ML-r²SCAN+rVV10 predicts that CuZn(110) on PbF2(110) (fluorite structure) (remark: this method failed a lab check) has a work of separation of 0.48 J/m^2.
ML-r2SCAN gives a dilute solid solution of tantalum in Pt (space group #225) a solution energy E_sol (elemental solute reference) of -3.84 eV.
ML-HSE06 predicts that Cs₂Ag₂Cl₅ (space group #74) has a predicted energy band gap of 0.00 eV.
ML-r²SCAN+rVV10 gives a-SbSe (atomic ratio Sb:Se = 50:50) (remark: a learned potential made the glass) a density ρ of 5.40 g/cc.
ML-r2SCAN predicts that Cs₆Li₃Zn₂In₃As₁₀ (space group #2) has a bulk elastic modulus of 23.7 GPa.
ML-r2SCAN gives Sc₃V₇Hf₂N₁₂ (space group #12) a predicted energy band gap of 0.00 eV.
ML-r2SCAN gives SrAgAl (space group #62) an ωp of 3.19 eV.
ML-r2SCAN predicts that a-SiO₂/(Li,Dy)Ox/a-HfO₂ (Li:Dy = 50:50 in the interlayer) (remark: a learned potential made the glass; this method failed a lab check; the HfO2 is largely crystalline) has a Vth shift of -0.673 V.
ML-HSE06 gives Ca₂SiZn₂P₃ (space group #194) a predicted energy band gap of 0.06 eV.
ML-r2SCAN gives CaAg₂In (space group #225) a modulus of rigidity (G) of 18.7 GPa.
ML-r2SCAN predicts that the (010) facet of ScHf₂ (space group #15) has an E_surf of 1.79 J/m^2.
ML-r²SCAN+rVV10 gives the BiOCl monolayer/Pd(110) interface an unrelaxed work of adhesion of 0.83 J/m^2.